Predictions of a model fitted to DFT (not simulated directly).

formula; method; remark; result
monoclinic XeF₄(111̄)/cubic Xe(111) heterointerface; ML-r2SCAN+rVV10 with HSE06 band edges; -; barrier height for holes going from XeF₄ to Xe -1.8 eV
cubic BaSnO₃(110)/monoclinic Al₂O₃(100) heterointerface, fit 2; ML-r2SCAN+rVV10 with HSE06 band edges; -; barrier height for holes going from BaSnO₃ to Al₂O₃ -0.7 eV
orthorhombic Sr₂PdO₃(101)/cubic BeS(110) heterointerface, fit 2; ML-r2SCAN+rVV10 with HSE06 band edges; -; barrier height for holes going from Sr₂PdO₃ to BeS 2.8 eV
trigonal SiO₂(101̄0)/orthorhombic GeAsSe(001) heterointerface; ML-r2SCAN+rVV10 with HSE06 band edges; -; barrier height for holes going from SiO₂ to GeAsSe -2.8 eV
rhombohedral AlF₃(101̄4)/rhombohedral CrGeTe₃(0001) heterointerface; ML-r2SCAN+rVV10 with HSE06 band edges; -; barrier height for holes going from AlF₃ to CrGeTe₃ -7.2 eV
tetragonal BaCu₂O₂(001)/rhombohedral RbSmSe₂(0001) heterointerface, fit 2; ML-r2SCAN+rVV10 with HSE06 band edges; 4f levels left out; barrier height for holes going from BaCu₂O₂ to RbSmSe₂ -1.1 eV
orthorhombic Ag₂BaSnS₄(001)/tetragonal BaTiO₃(100) heterointerface, fit 2; ML-r2SCAN+rVV10 with HSE06 band edges; -; barrier height for holes going from Ag₂BaSnS₄ to BaTiO₃ 2.7 eV
tetragonal InGaP₂(001) [zincblende (100)]/tetragonal HgI₂(001) heterointerface; ML-r2SCAN+rVV10 with HSE06 band edges; -; barrier height for holes going from InGaP₂ to HgI₂ 1.4 eV
cubic ZnS(110)/cubic AgSbF₆(110) heterointerface; ML-r2SCAN+rVV10 with HSE06 band edges; -; barrier height for holes going from ZnS to AgSbF₆ 1.2 eV
P2/c InNbO4(010) on P-3m1 Ba5Nb4O15(0001); ML-r2SCAN+rVV10 with HSE06 band edges; -; barrier height for holes going from InNbO₄ to Ba₅Nb₄O₁₅ -0.1 eV
Fm-3m SrF2(111) on Pnma Sr2Si(001); ML-r2SCAN+rVV10 with HSE06 band edges; -; barrier height for holes going from SrF₂ to Sr₂Si -7.0 eV
hexagonal WSe₂(0001)/cubic InP(111)A heterointerface, fit 2; ML-r2SCAN+rVV10 with HSE06 band edges; -; barrier height for holes going from WSe₂ to InP -0.4 eV
orthorhombic BaZnF₄(010)/cubic RbCl(100) heterointerface; ML-r2SCAN+rVV10 with HSE06 band edges; -; barrier height for holes going from BaZnF₄ to RbCl -1.6 eV
P63/mmc InGaO3(0001) on Pm-3m BaZrO3(100); ML-r2SCAN+rVV10 with HSE06 band edges; -; barrier height for holes going from InGaO₃ to BaZrO₃ -1.2 eV
P63mc MgTe(11-20) on I41/amd YPO4(100); ML-r2SCAN+rVV10 with HSE06 band edges; -; barrier height for holes going from MgTe to YPO₄ 3.5 eV
cubic CeO₂(110)/trigonal SrMg₂N₂(0001) heterointerface; ML-r2SCAN+rVV10 with HSE06 band edges; -; barrier height for holes going from CeO₂ to SrMg₂N₂ -2.2 eV